Estimates for ideal, clean interfaces

## TmTl(111) (Pm-3m) grown on AlB2(0001) (P6/mmm)
ML-estimated r²SCAN+rVV10 results
interface separation energy: 2.82 J m-2

## IrO2(101) (P4_2/mnm) grown on Na(110) (Im-3m)
ML-estimated r²SCAN+rVV10 results
interface separation energy: 2.28 J m-2

## Cr3Si(111) (Pm-3n) grown on TiSb2(112) (I4/mcm)
ML-estimated r²SCAN+rVV10 results
interface separation energy: 3.58 J m-2

## Cr5B3(112) (I4/mcm) grown on Cu2MgSiS4(010) (Pmn2_1)
ML-estimated r²SCAN+rVV10 results
remark: this method failed a lab check: work of separation
interface separation energy: 2.3 J m-2

## W(100) (Im-3m) grown on Nb3Si2(110) (P4/mbm)
ML-estimated r²SCAN+rVV10 results
interface separation energy: 5.61 J m-2

## FePt(101) (P4/mmm) grown on BeO(0001)B (P6_3mc)
ML-estimated r²SCAN+rVV10 results
remark: this method failed a lab check: work of separation
interface separation energy: 1.22 J m-2

## CoGa3(111) (P4_2/mnm) grown on LaMg3(111) (Fm-3m)
ML-estimated r²SCAN+rVV10 results
interface separation energy: 2.66 J m-2

## I4/mmm In(101) on R3m Ga3PO7(11-20)
ML-estimated r²SCAN+rVV10 results
remark: this method failed a lab check: work of separation
interface separation energy: 1.58 J m-2

## P63/mmc Ru2B3(10-10) on Cmcm FeAl6(100)
ML-estimated r²SCAN+rVV10 results
interface separation energy: 3.46 J m-2

## CoAl(110) on orthorhombic perovskite-type LaGaO3(120)
ML-estimated r²SCAN+rVV10 results
remark: this method failed a lab check: a work of adhesion's change between two substrates
work of interfacial separation per unit area: 1.35 J m-2

## Pd4S(100) (P-42_1c) grown on ZnO(11-20) (P6_3mc)
ML-estimated r²SCAN+rVV10 results
remark: this method failed a lab check: work of separation
interface separation energy: 1.83 J m-2

## NdGa2(10-11) (P6/mmm) grown on Pt5Se4(001) (P2_1/c)
ML-estimated r²SCAN+rVV10 results
interface separation energy: 2.11 J m-2

## Ag3Sn(001) (Pmmn) grown on Bi2Te2Se(0001) (R-3m)
ML-estimated r²SCAN+rVV10 results
remark: this method failed a lab check: work of separation
interface separation energy: 0.45 J m-2

## Rh(111) on MgB-terminated aluminium diboride-type MgB2(10−14)
ML-estimated r²SCAN+rVV10 results
remark: this method has passed no lab check, and failed one on pairs that react
work of interfacial separation per unit area: 3.85 J m-2

## CoGa(111) (Pm-3m) grown on W(110) (Im-3m)
ML-estimated r²SCAN+rVV10 results
interface separation energy: 4.95 J m-2

## Cu3Au(111) on rutile-type ZnF2(110)
ML-estimated r²SCAN+rVV10 results
remark: this method failed a lab check: a work of adhesion's change between two substrates
work of interfacial separation per unit area: 0.68 J m-2

## I4/mcm Ni2B(110) on Pm-3m PdCu3(110)
ML-estimated r²SCAN+rVV10 results
interface separation energy: 4.11 J m-2

## Cu3Sn(001) (Pmmn) grown on Sr3Ti2O7(001) (I4/mmm)
ML-estimated r²SCAN+rVV10 results
remark: this method failed a lab check: work of separation
interface separation energy: 0.69 J m-2

## RbErS2(0001) (R-3m) grown on CdSnP2(110) (I-42d)
ML-estimated r²SCAN+rVV10 results
interface separation energy: 0.24 J m-2

## I-42d MgSiAs2(001) on P-3m1 CaMg2As2(10-11)
ML-estimated r²SCAN+rVV10 results
interface separation energy: 0.71 J m-2

## P4/mmm Ba2Nb5O9(001) on Pm-3m BaMoO3(100)
ML-estimated r²SCAN+rVV10 results
interface separation energy: 3.06 J m-2

## Mo3Te4(10-11) (R-3) grown on Y2C(0001) (R-3m)
ML-estimated r²SCAN+rVV10 results
interface separation energy: 2.31 J m-2

## ScGe(001) (Cmcm) grown on CsCuO(100) (Cmcm)
ML-estimated r²SCAN+rVV10 results
remark: this method failed a lab check: work of separation
interface separation energy: 1.09 J m-2

## ThN(100) (Fm-3m) grown on PtGe(001) (Pnma)
ML-estimated r²SCAN+rVV10 results
interface separation energy: 2.27 J m-2